| Formula | Functional | Remark | Predicted Tauc gap [eV] |
|---|---|---|---|
| non-crystalline zirconium lanthanum oxynitride (La/(Zr+La) = 0.26, N/(N+O) = 0.13) | ML-r2SCAN with HSE06's shift | a learned potential made the glass; this method failed a lab check | 3.85 |
| non-crystalline Ge$_{0.19}$Sb$_{0.04}$Te$_{0.41}$Se$_{0.36}$ | ML-r2SCAN with HSE06's shift | a learned potential made the glass; this method failed a lab check | 0.96 |
| non-crystalline As$_{0.56}$P$_{0.44}$ | ML-r2SCAN with HSE06's shift | a learned potential made the glass; this method failed a lab check | 1.03 |
| amorphous Al77Cu23 oxide | ML-r2SCAN with HSE06's shift | a learned potential made the glass; this method failed a lab check | 4.17 |
| non-crystalline Ga$_{0.14}$As$_{0.22}$Sb$_{0.24}$Te$_{0.4}$ | ML-r2SCAN with HSE06's shift | a learned potential made the glass; this method failed a lab check | 0.65 |
| non-crystalline Ba$_{0.02}$Ge$_{0.26}$Sb$_{0.17}$Se$_{0.55}$ | ML-r2SCAN with HSE06's shift | a learned potential made the glass; this method failed a lab check | 1.28 |
| amorphous Al82Y18 oxide | ML-r2SCAN with HSE06's shift | a learned potential made the glass; this method failed a lab check | 5.81 |
| non-crystalline Mg$_{0.62}$Ta$_{0.38}$O$_{1.57}$ | ML-r2SCAN with HSE06's shift | a learned potential made the glass; this method failed a lab check | 5.02 |